Estimated by a model fitted to DFT

formula & case & method & remark & result \\
\hline
monoclinic HfO2 & Fe on the Hf site paired with a Sc_Hf substitution & estimated HSE06 & shallow levels aren't counted & -1/-2 level, VBM-referenced 1.41 eV \\
4H-SiC & nearest-neighbor pair of Lu in place of one C atom and Au in place of one Si atom & estimated HSE06 & shallow levels aren't counted & 0/-1 level relative to the VBM 2 eV \\